Machine-learning estimates (not first-principles results):

When a W-on-Ta substitution in Sr₂GaTaO₆ (I4/m) is calculated with ML-HSE (remark: further charges may be stable), the ε(1+/0) − Ev is 3.84 eV.

When Mo on As's site in As2SeS2 (P21/c) is calculated with ML-r2SCAN+rVV10 with HSE06 band edges (remark: further charges may be stable), the ε(1+/0) − Ev is 0.67 eV.

When a Cl-on-O substitution in Li₂W₂O₇ (P1̄) is calculated with ML-HSE (remark: further charges may be stable), the ε(1+/0) − Ev is 3.59 eV.

We ran ML-HSE on Cl on Te's site in SrTe (Fm-3m) (remark: further charges may be stable) and found that its ε(1+/0) − Ev is 2.46 eV.

We ran ML-r2SCAN with HSE06 band edges on a Be-on-Al substitution in Ba₇Zr(AlO₃)₆ (R3̄) (remark: further charges may be stable) and found that its ε(1+/0) − Ev is 0.83 eV.

We ran ML-HSE on a Dy-on-Ge substitution in GeTe (R3m) (remark: further charges may be stable; 4f levels left out) and found that its ε(1+/0) − Ev is 0.70 eV.

When a Se-on-Sb substitution in SbC₃N₃ (R3̄m) is calculated with ML-HSE (remark: further charges may be stable), the ε(1+/0) − Ev is 1.46 eV.

We ran ML-HSE on a C self-interstitial in HfAl₄C₄ (F4̄3m) (remark: further charges may be stable) and found that its ε(1+/0) − Ev is 0.81 eV.

We ran ML-HSE on As on S's site in PdS (P42/m) (remark: further charges may be stable) and found that its ε(1+/0) − Ev is 0.56 eV.

We ran ML-HSE on a N-on-O substitution in Ba₂Ga₂O₅ (Ima2) (remark: further charges may be stable) and found that its ε(1+/0) − Ev is 0.51 eV.

When a N-on-Ge substitution in GeSi₇ (P4̄3m) is calculated with ML-r2SCAN with HSE06 band edges (remark: further charges may be stable), the ε(1+/0) − Ev is 0.30 eV.

When a vacancy on the In sublattice in Be₃In₂Se₆ (R3) is calculated with ML-r2SCAN+rVV10 with HSE06 band edges (remark: further charges may be stable), the ε(1+/0) − Ev is 0.53 eV.

We ran ML-r2SCAN with HSE06 band edges on a substitutional S impurity in Si (Cmcm) (remark: further charges may be stable) and found that its ε(1+/0) − Ev is 0.56 eV.

When a vacancy on the Sn sublattice in HfSnO₄ (P1̄) is calculated with ML-r2SCAN with HSE06 band edges (remark: further charges may be stable), the ε(1+/0) − Ev is 1.36 eV.

We ran ML-r2SCAN with HSE06 band edges on a Hg-on-Ag antisite in AgCuHgSiS₄ (I4̄) (remark: further charges may be stable) and found that its ε(1+/0) − Ev is 1.41 eV.

We ran ML-r2SCAN with HSE06 band edges on a N-on-O substitution in V₂O₃(SeO₄)₂ (C2/c) (remark: further charges may be stable) and found that its ε(1+/0) − Ev is 1.75 eV.

When C on N's site in Ho3ONSe2 (C2/m) is calculated with ML-r2SCAN with HSE06 band edges (remark: further charges may be stable; 4f levels left out), the ε(1+/0) − Ev is 0.86 eV.

When a vacancy on the P sublattice in HgP₂ (Pna2₁) is calculated with ML-r2SCAN with HSE06 band edges (remark: further charges may be stable), the ε(1+/0) − Ev is 0.69 eV.

We ran ML-r2SCAN with HSE06 band edges on a Ti self-interstitial in TiO₂ (Pbca) (remark: further charges may be stable) and found that its ε(1+/0) − Ev is 3.71 eV.

We ran ML-r2SCAN+rVV10 with HSE06 band edges on a Ni-on-Al substitution in Al₄Sb₃As (P4̄3m) (remark: further charges may be stable) and found that its ε(1+/0) − Ev is 0.05 eV.

We ran ML-HSE on a F-on-O substitution in NaNbO₂ (P6₃/mmc) (remark: further charges may be stable) and found that its ε(1+/0) − Ev is 1.11 eV.

We ran ML-HSE on an O self-interstitial in CaHf₂Zr₃O₁₁ (I4̄2m) (remark: further charges may be stable) and found that its ε(1+/0) − Ev is 1.03 eV.

When a S-on-F substitution in Rb₂ClF₆ (I4/mmm) is calculated with ML-HSE (remark: further charges may be stable), the ε(1+/0) − Ev is 1.74 eV.

We ran ML-HSE on a Sn-on-Bi substitution in LaBi₃O₆ (P6/m) (remark: further charges may be stable) and found that its ε(1+/0) − Ev is 1.91 eV.